Rough figures, taken from calculations and perturbed at random

Crystal & System & Functional & Remark & Result \\
\hline
4H-silicon carbide & interstitial H adjacent to a Ga-for-Si substitution & approximate HSE06 & - & transition level (0/−2) above Ev 2.44 eV \\
baddeleyite-type hafnium oxide & interstitial N adjacent to a Ta-for-Hf substitution & approximate HSE06 & Ta_Hf–N_i can rearrange into a lower defect & transition level (+2/0) above Ev 2.4 eV \\